At the ML-r²SCAN+rVV10 level, 2L-InSb$_2$S$_4$Cl (remark: this method failed a lab check) shows a separation work of 0.412 J/m2.
According to ML-DFT-r2SCAN, the (111) CrAu$_2$Zn surface (space group P4/mmm) has a surface energy of 1.11 J/m2.
At the ML-DFT-HSE06 level, amorphous Si37Sc33Al30 oxide (remark: a learned potential made the glass) shows a predicted bandgap with tail states of 5.54 eV.
At the ML-DFT-r2SCAN level, Nb$_2$MnFeSi$_2$ (space group P2$_1$/m) shows a predicted energy band gap of 0.00 eV.